Q: What does an ML model of a dielectric-dependent hybrid + SOC give for the β-Al0.75Ga1.25O3/β-Al1.5Ga0.5O3 heterojunction on β-Al2O3(001) (remark: this method failed a lab check)?
A: The band offset CBM(β-Al1.5Ga0.5O3) − CBM(β-Al0.75Ga1.25O3) is 0.72 eV.

Task: estimate the ML-r2SCAN meta-GGA result for Co4Fe3 in R-3m.
Answer: resistivity ρ at 300 K 3.33 micro-ohm cm